At the ML-r2SCAN level, the gallium–antimony anti-site defect pair in Ga$_{6}$Sb (#166) (charge: 0) shows a total energy change on exchanging the positions of two nearby atoms of 0.28 eV.

According to ML-DD-RSH-CAM, antimony on the tellurium site (Sb$_\text{Te}$) in Cd$_{4}$TeSe$_{2}$S (#121) (remark: further charges may be stable) has a transition level ε(0/+) measured from the VBM of 0.54 eV.